Approximate values: calculated results with some random noise added.

With approximate HSE06, the binding energy (positive = bound) for neutral pair from neutral constituents for a Si–O defect pair (Si(Hf)–O(i)) in hafnium oxide (Pca21, orthorhombic) is 0.36 eV.
This section concerns Al on Si's site next to a vacancy of O in ZrSiO4 (I41/amd), whose binding energy (positive = bound) for neutral pair from neutral constituents in approximate HSE06 is 3.5 eV.
Approximate HSE06 predicts the binding energy (positive = bound) for neutral pair from neutral constituents for a P–vacancy defect pair (P(Si)–V(C)) in 4H-silicon carbide (P63mc, hexagonal) to be about 1.88 eV.
In the approximate HSE06 description of a Ta–H defect pair (Ta(W)–H(i)) in tungstenite (tungsten disulfide) (P63/mmc, hexagonal), the binding energy (positive = bound) for neutral pair from neutral constituents is about 2.01 eV.
Note that the approximate HSE06 binding energy (positive = bound) for neutral pair from neutral constituents for a F–N defect pair (F(O)–N(O)) in rhombohedral lanthanum aluminate is 3.3 eV.
The approximate HSE06 value of the binding energy (positive = bound) for neutral pair from neutral constituents for a C–S defect pair (C(P)–S(P)) in indium phosphide is 2.22 eV.
The table lists the approximate HSE06 binding energy (positive = bound) for neutral pair from neutral constituents for a F–Fe defect pair (F(N)–Fe(Ga)) in gallium nitride as 1.06 eV.
Within the approximate HSE06 approximation, the binding energy (positive = bound) for neutral pair from neutral constituents for a N–vacancy defect pair (N(O)–V(O)) in quartz-type germanium dioxide (remark: N_O–v_O(0) has rearranged away from the named sites) takes the value about 1.29 eV.
